Machine-learning estimates for real and hypothetical materials:

When K on Ba's site in BaGeSiS4 (P21/m) (in the growth that favours it most) is calculated with ML-r²SCAN+rVV10 with HSE06 band edges (remark: further charges may be stable), the ΔHf (EF = E_VBM + Eg/2) is -0.08 eV.
When the point defect Si_{Al} in Al2WO6 (P4_2/mnm) (defect formation energy minimized over growth conditions) is calculated with ML-r²SCAN with HSE06 band edges (remark: further charges may be stable), the ΔHf (EF = E_VBM + Eg/2) is -0.13 eV.
We ran an ML model of the study of a defect (r²SCAN, against HSE06's band edges) on the point defect Sn_{Sb} in CdSb2 (P4_32_12) (remark: further charges may be stable) and found that its defect formation energy (DFE) with EF at the center of the band gap, under defect-favoring growth conditions is 0.55 eV.
We ran ML-r²SCAN with HSE06 band edges on the point defect Li_{Ca} in Ca2Zn2O2SeS (P3m1) (defect formation energy minimized over growth conditions) (remark: further charges may be stable) and found that its ΔHf (EF = E_VBM + Eg/2) is 0.45 eV.
We ran ML-r²SCAN with HSE06 band edges on interstitial N in Al3In2Ga3N8 (P-1) (in the growth that favours it most) (remark: further charges may be stable) and found that its ΔHf (EF = E_VBM + Eg/2) is 4.31 eV.
We ran ML-r²SCAN with HSE06 band edges on the point defect Li_{i} in Li7AsO6 (R3) (defect formation energy minimized over growth conditions) (remark: further charges may be stable) and found that its ΔHf (EF = E_VBM + Eg/2) is 1.04 eV.
We ran ML-r²SCAN+rVV10 with HSE06 band edges on the point defect Se_{In} in Li2AcInSe4 (Ama2) (defect formation energy minimized over growth conditions) (remark: further charges may be stable) and found that its ΔHf (EF = E_VBM + Eg/2) is 1.52 eV.
When the point defect Se_{K} in KBSe4 (C2/c) (defect formation energy minimized over growth conditions) is calculated with ML-r²SCAN with HSE06 band edges (remark: further charges may be stable), the ΔHf (EF = E_VBM + Eg/2) is 0.86 eV.
We ran ML-r²SCAN+rVV10 with HSE06 band edges on the point defect P_{In} in indium monophosphide (F-43m) (defect formation energy minimized over growth conditions) (remark: further charges may be stable) and found that its ΔHf (EF = E_VBM + Eg/2) is 1.58 eV.
We ran an ML model of the study of a defect (r²SCAN, against HSE06's band edges) on the point defect H_{i} in BaSr3Ti4O12 (I4mm) (remark: further charges may be stable) and found that its defect formation energy (DFE) with EF at the center of the band gap, under defect-favoring growth conditions is 0.38 eV.
We ran ML-r²SCAN with HSE06 band edges on the point defect Ge_{P} in nickel diphosphide (P2_1/c) (defect formation energy minimized over growth conditions) (remark: further charges may be stable) and found that its ΔHf (EF = E_VBM + Eg/2) is 0.63 eV.
When interstitial Sb in SiC (F-43m) is calculated with an ML model of the study of a defect (r²SCAN, against HSE06's band edges, with one trapped carrier's self-interaction removed) (remark: further charges may be stable), the defect formation energy (DFE) with EF at the center of the band gap, under defect-favoring growth conditions is 8.67 eV.
When the point defect N_{S} in SrAu2S2 (I4_1/amd) (defect formation energy minimized over growth conditions) is calculated with ML-r²SCAN+rVV10 with HSE06 band edges (remark: further charges may be stable), the ΔHf (EF = E_VBM + Eg/2) is 3.62 eV.
When La on Ga's site in AcGaWO6 (P312) (in the growth that favours it most) is calculated with ML-r²SCAN with HSE06 band edges (remark: further charges may be stable), the ΔHf (EF = E_VBM + Eg/2) is 1.84 eV.
When Zn on Na's site in NaZnPO4 (P21/c) (in the growth that favours it most) is calculated with ML-r²SCAN with HSE06 band edges (remark: further charges may be stable), the ΔHf (EF = E_VBM + Eg/2) is -0.09 eV.
We ran an ML model of the study of a defect (r²SCAN+rVV10, against HSE06's band edges) on the point defect H_{i} in ordered Ga0.75Al0.25As (P-43m) (remark: further charges may be stable) and found that its defect formation energy (DFE) with EF at the center of the band gap, under defect-favoring growth conditions is 2.18 eV.
When the point defect F_{Te} in Zn3Te2Se (Cc) (defect formation energy minimized over growth conditions) is calculated with ML-r²SCAN+rVV10 with HSE06 band edges (remark: further charges may be stable), the ΔHf (EF = E_VBM + Eg/2) is 1.72 eV.
When Li on Ca's site in CaSi2O5 (P-1) (in the growth that favours it most) is calculated with ML-r²SCAN with HSE06 band edges (remark: further charges may be stable), the ΔHf (EF = E_VBM + Eg/2) is -0.31 eV.
We ran an ML model of the study of a defect (r²SCAN+rVV10, against HSE06's band edges) on the point defect Zr_{Sc} in Ba3ScBi3 (Cmce) (remark: further charges may be stable) and found that its defect formation energy (DFE) with EF at the center of the band gap, under defect-favoring growth conditions is 0.59 eV.
We ran an ML model of the study of a defect (r²SCAN, against HSE06's band edges) on interstitial H in YCu2ScTeSe3 (P3m1) (remark: further charges may be stable) and found that its defect formation energy (DFE) with EF at the center of the band gap, under defect-favoring growth conditions is 1.35 eV.
When the point defect V_{Sr} in Sr3As4 (Fdd2) (defect formation energy minimized over growth conditions) is calculated with ML-r²SCAN+rVV10 with HSE06 band edges (remark: further charges may be stable), the ΔHf (EF = E_VBM + Eg/2) is 2.08 eV.
We ran an ML model of the study of a defect (r²SCAN, against HSE06's band edges) on the point defect H_{i} in La3YO6 (R-3) (remark: further charges may be stable) and found that its defect formation energy (DFE) with EF at the center of the band gap, under defect-favoring growth conditions is 0.80 eV.
We ran ML-r²SCAN+rVV10 with HSE06 band edges on the point defect Hf_{i} in hafnium(IV) selenide (P-3m1) (defect formation energy minimized over growth conditions) (remark: further charges may be stable) and found that its ΔHf (EF = E_VBM + Eg/2) is -1.09 eV.
We ran an ML model of the study of a defect (r²SCAN+rVV10, against HSE06's band edges, with one trapped carrier's self-interaction removed) on the point defect F_{S} in Bi3SiS6 (P-1) (remark: further charges may be stable) and found that its defect formation energy (DFE) with EF at the center of the band gap, under defect-favoring growth conditions is 0.18 eV.